These notes report only estimates from a machine-learned model of what the named methods would give, not calculations or measurements. Some random noise has been added.

The ML-estimated r2SCAN number for the interfacial segregation energy (energy at the preferred interface site, taking the semiconductor interior as zero) of a single Zr interstitial in the interfacial region of CoSi2/Ge(110) (remark: an idealized interface) is -3.6 eV.
We report the ML-estimated r2SCAN dopant segregation energy (positive if the dopant prefers the semiconductor interior to every interface site) for an extra Ti atom between lattice sites at the interface that Ge(001) forms with ZrGe (FeB type) (remark: an idealized interface) as -2.5 eV.
The ML-estimated r2SCAN segregation energy (best interface site versus semiconductor bulk, negative values favour pile-up) for the HfRh/Si(111) interface with a substitutional Ga atom (remark: an idealized interface) is -1.0 eV.
Q: What is the ML-estimated r2SCAN interfacial segregation energy (energy at the preferred interface site, taking the semiconductor interior as zero) for a single B interstitial at the junction of amorphous TiZrO4 and Ge(001) (remark: an idealized interface; a learned potential made the glass)? A: about -3.2 eV.
We report the ML-estimated r2SCAN bulk-to-interface transfer energy (dopant energy at the best interface site minus that in the semiconductor) for a substitutional C atom where GdSi2 meets Ge(111) (remark: an idealized interface) as about -0.89 eV.
Going by ML-estimated r2SCAN, the segregation energy (negative when the best interface site is more stable than a site inside the semiconductor) for Na on Si(001) with a single Hf interstitial at the interface (remark: an idealized interface) should be about -1.6 eV.
When B occupying one Si site placed at the PdTe-on-SiGe(001) interface (remark: an idealized interface) is treated with ML-estimated r2SCAN, the interfacial segregation energy (energy at the preferred interface site, taking the semiconductor interior as zero) is -0.5 eV.
With exchange and correlation described by ML-estimated r2SCAN, the bulk-to-interface transfer energy (dopant energy at the best interface site minus that in the semiconductor) for the WSi2/SiGe(110) heterointerface hosting the Ta_i defect (remark: an idealized interface) is -1.62 eV.
ML-estimated r2SCAN segregation energy for the Li_i defect at the buried interface of Ga-covered Si(001) (remark: an idealized interface): -0.55 eV.
ML-estimated r2SCAN predicts the minimum segregation energy (interface minus semiconductor interior, at the most favourable site) for a single Sn atom replacing Ge at an interface site in the TiCu2Al/Ge(111) stack (remark: an idealized interface) to be -0.3 eV.
Based on ML-estimated r2SCAN, the segregation energy (best interface site versus semiconductor bulk, negative values favour pile-up) for interstitial N at the interface that Si(110) forms with BaGe6 (relaxed from COD 4341768) (remark: an idealized interface) is estimated at about -1.52 eV.
With ML-estimated r2SCAN, the interfacial dopant segregation energy for the Be-on-Si substitution at the buried interface of YZn3 (relaxed from COD 2106397)-covered Si(110) (remark: an idealized interface) is -1.9 eV.
If ML-estimated r2SCAN is used for Ru at an interstitial site at an interface site in the Sc5Sn3 (relaxed from COD 8104090)/Si(001) stack (remark: an idealized interface), the resulting segregation energy per dopant atom is -2.2 eV.
Modelling a single As atom replacing Si where ScRh3 meets Si(001) (remark: an idealized interface) with ML-estimated r2SCAN, one finds that the best-site segregation energy (interface minus semiconductor interior) is about -0.6 eV.
For one S atom in place of a host Ge atom in the interfacial region of Sr5Ge3 (relaxed from COD 8101451)/Ge(110) (remark: an idealized interface), the interfacial segregation energy (energy at the preferred interface site, taking the semiconductor interior as zero) expected from ML-estimated r2SCAN is -4.8 eV.
What does ML-estimated r2SCAN give for the interface segregation energy (lowest-energy interface site minus semiconductor bulk site) of an interface between V3Si and Si(110) containing a single Fe interstitial (remark: an idealized interface)? about -2.45 eV.
The solute segregation energy (energy with the dopant at its preferred interface site less that with it in the semiconductor) that ML-estimated r2SCAN assigns to S at a site normally held by Si at the junction of ScP and Si(001) (remark: an idealized interface) is -1.51 eV.
The ML-estimated r2SCAN value of the segregation energy for one Ru atom in an interstitial position at the interface that Si(001) forms with Na (remark: an idealized interface) is -0.8 eV.
